Estimates from a network trained on simulations for real and hypothetical materials (not calculations)

ML-r2SCAN, quasi-harmonic to first order run on Al2ZnNi2HgRh2 (space group Fdd2) finished: mean linear thermal expansion coefficient at 300 K from r2SCAN = 12 ppm/K